Machine-learning estimates, not calculations

film of rhombohedral Sb(0001) on hexagonal VP(10-10)
functional: estimated r²SCAN+rVV10
work of separation (WoS): 0.67 J m⁻²

Fd-3m MgCu2(110) on Pm-3m NiAl(110)
functional: estimated r²SCAN+rVV10
work of separation (WoS): 3.05 J m⁻²

film of rhombohedral Al2O3(0001) on rhombohedral NaRhO2(10-14)
functional: estimated r²SCAN+rVV10
work of separation (WoS): 1.46 J m⁻²

P6322 Ni3N(0001) on F-43m AlP(111)A
functional: estimated r²SCAN+rVV10
remark: this method failed a lab check: work of separation
work of separation (WoS): 2.96 J m⁻²

film of cubic KMgF3(110) on tetragonal Tb2O2Te(103)
functional: estimated r²SCAN+rVV10
work of separation (WoS): 0.93 J m⁻²

film of cubic NbN(100) on D03 LaMg3(110)
functional: estimated r²SCAN+rVV10
work of separation (WoS): 2.13 J m⁻²

film of cubic BP(111)B on rhombohedral Y6WO12(11-20)
functional: estimated r²SCAN+rVV10
work of separation (WoS): 1.39 J m⁻²

Fm-3m HoS(100) on Pnma LaFeO3(100)
functional: estimated r²SCAN+rVV10
remark: this method failed a lab check: work of separation
work of separation (WoS): 1.55 J m⁻²

film of fluorite-type NiSi2(111) on cubic Cu3Au(111)
functional: estimated r²SCAN+rVV10
work of separation (WoS): 2.6 J m⁻²

film of orthorhombic Ag3AsS4(010) on chalcopyrite-type CuPN2(110)
functional: estimated r²SCAN+rVV10
work of separation (WoS): 0.86 J m⁻²

film of rhombohedral KYS2(10-11) on orthorhombic SrCaSi(001)
functional: estimated r²SCAN+rVV10
work of separation (WoS): 0.69 J m⁻²

film of cubic InAs(111)A on antifluorite Li2O(111)
functional: estimated r²SCAN+rVV10
work of separation (WoS): 0.34 J m⁻²

film of C40 NbGe2(0001) on cubic ZrO2(111)
functional: estimated r²SCAN+rVV10
remark: this method failed a lab check: work of separation
work of separation (WoS): 1.35 J m⁻²

film of tetragonal Ba2SnO4(001) on cubic Li2S(111)
functional: estimated r²SCAN+rVV10
work of separation (WoS): 0.67 J m⁻²

film of orthorhombic GeSe(100) on tetragonal RbN3(112)
functional: estimated r²SCAN+rVV10
work of separation (WoS): 0.28 J m⁻²

film of hexagonal WN(10-10) on tetragonal CdGeAs2(100)
functional: estimated r²SCAN+rVV10
remark: this method failed a lab check: work of separation
work of separation (WoS): 0.79 J m⁻²